Machine-learning estimates, not calculations

ML-predicted r2SCAN+rVV10 gives the P-6m2 NbN(10-11)/Pnnm CrB4(100) interface an interfacial work of separation of 4.6 J/m².

ML-predicted r2SCAN+rVV10 gives the Pm-3m CuAu3(111)/Pm-3m ThTe(111) interface an interfacial work of separation of 3 J/m².

ML-predicted r2SCAN+rVV10 gives a Cd(0001)/CrB-structured VB(101) stack (remark: this method has passed no lab check, and failed one on pairs that react) an interfacial work of separation of 1.9 J/m².

ML-predicted r2SCAN+rVV10 gives the P-6m2 TaN(10-10)/C2/m Gd3BiO3(20-1) interface (remark: this method failed a lab check: work of separation) an interfacial work of separation of 1.7 J/m².